Estimates for ideal, clean interfaces

ML-r²SCAN+rVV10 gives the Yb (111)/NiTiO$_3$ (0001) interface (remark: this method failed a lab check: work of separation) a W$_{sep}$ of 2.61 J m-2.
ML-r²SCAN+rVV10 gives the Nb$_4$AlC$_3$ (0001)/Tb (0001) interface a W$_{sep}$ of 3.16 J m-2.
ML-r²SCAN+rVV10 gives the Pt$_2$Ge$_3$ (100)/B$_6$P (01-12) interface (remark: this method failed a lab check: work of separation) a W$_{sep}$ of 2.97 J m-2.
ML-r²SCAN+rVV10 gives the K$_2$PtS$_2$ (011)/CaS (100) interface a W$_{sep}$ of 0.33 J m-2.
ML-r²SCAN+rVV10 gives the SrO (100)/Ca$_2$Ge (001) interface a W$_{sep}$ of 0.75 J m-2.
ML-r²SCAN+rVV10 predicts that the TiIr$_3$ (111)/OsAs$_2$ (010) interface (remark: this method failed a lab check: work of separation) has a W$_{sep}$ of 3.32 J m-2.
ML-r²SCAN+rVV10 predicts that P6/mmm NbB2(10-11) on Pm-3n Nb3Pt(110) has a W$_{sep}$ of 4.19 J m-2.
ML-r²SCAN+rVV10 predicts that Pm-3m BaNbO3(100) on C2/m CuAl(10-1) has a W$_{sep}$ of 1.81 J m-2.